Estimated by a model fitted to DFT

When migration of the Re_Si–Vac_Si pair in 4H-SiC (space group P6_3mc) (q = -2) is calculated with ML-estimated HSE06, the migration barrier is 3.36 eV.

When a complex of tungsten incorporated on the hafnium sublattice and molybdenum incorporated on the hafnium sublattice (W_Hf–Mo_Hf) in polar orthorhombic HfO2 (space group Pca2_1) is calculated with ML-HSE06 (remark: shallow levels aren't counted), the trap level E_t − E_v (-8/-6) is 5.77 eV.